Machine-learning estimates, not calculations

{"formula": "P63/mmc CuS(0001) on I4/mcm CuAl2(110)", "xc": "ML-estimated r2SCAN+rVV10", "work of separation [J/m²]": 1.73}
{"formula": "YB2(10-11)/TlAgTe(100) junction", "xc": "ML-estimated r2SCAN+rVV10", "remark": "this method failed a lab check: work of separation", "work of separation [J/m²]": 1.38}
{"formula": "Ag2F(10-10)/NiSi2(110) junction", "xc": "ML-estimated r2SCAN+rVV10", "work of separation [J/m²]": 1.51}
{"formula": "C2/m CuAl(001) on I-42d AgGaS2(101)", "xc": "ML-estimated r2SCAN+rVV10", "remark": "this method failed a lab check: work of separation", "work of separation [J/m²]": 1.5}
{"formula": "Ta3B2(110)/PrH2(110) junction", "xc": "ML-estimated r2SCAN+rVV10", "work of separation [J/m²]": 2.55}
{"formula": "Hf(0001) deposited on NaF(001) (rock salt structure)", "xc": "ML-estimated r2SCAN+rVV10", "remark": "this method failed a lab check: a work of adhesion's change between two substrates", "work of separation [J/m²]": 0.57}
{"formula": "I41/amd TiO2(112) on Pnma LaCrO3(001)", "xc": "ML-estimated r2SCAN+rVV10", "work of separation [J/m²]": 1.51}
{"formula": "Pm-3m SmRh(111) on P3121 GeO2(01-11)", "xc": "ML-estimated r2SCAN+rVV10", "remark": "this method failed a lab check: work of separation", "work of separation [J/m²]": 3.46}
{"formula": "PdTe2(0001)/PbS(100) junction", "xc": "ML-estimated r2SCAN+rVV10", "remark": "this method failed a lab check: work of separation", "work of separation [J/m²]": 0.44}
{"formula": "LaMg(100)/BaCu2O2(001) junction", "xc": "ML-estimated r2SCAN+rVV10", "remark": "this method failed a lab check: work of separation", "work of separation [J/m²]": 2.53}
{"formula": "Re(0001) deposited on LiF(001) (rock salt structure)", "xc": "ML-estimated r2SCAN+rVV10", "remark": "this method failed a lab check: a work of adhesion's change between two substrates", "work of separation [J/m²]": 0.37}
{"formula": "Re(0001) on Sr-ended SrHfO3(010) (orthorhombic perovskite structure)", "xc": "ML-estimated r2SCAN+rVV10", "remark": "this method failed a lab check: a work of adhesion's change between two substrates", "work of separation [J/m²]": 0.98}
{"formula": "Pm-3m Ni3Si(110) on Immm Sr2PdO3(001)", "xc": "ML-estimated r2SCAN+rVV10", "remark": "this method failed a lab check: work of separation", "work of separation [J/m²]": 1.9}
{"formula": "NbIr(110)/Ga4GeO8(20-1) junction", "xc": "ML-estimated r2SCAN+rVV10", "remark": "this method failed a lab check: work of separation", "work of separation [J/m²]": 1.38}
{"formula": "Pnnm CuSe2(010) on I-42d AgGaTe2(101)", "xc": "ML-estimated r2SCAN+rVV10", "remark": "this method failed a lab check: work of separation", "work of separation [J/m²]": 0.32}
{"formula": "LaRhO3(110)/FeP2(001) junction", "xc": "ML-estimated r2SCAN+rVV10", "work of separation [J/m²]": 3.03}